hexagonal titanium platinum carbide Ti2PtC (P63/mmc, #194) | ML-DFT-PBEsol | electrical resistivity at 300 K: 29.6 μΩ·cm
monoclinic silver zinc gallium selenide AgZn2GaSe4 (Pm, #6) | ML-DFT-r2SCAN | electrical resistivity at 300 K: 70 μΩ·cm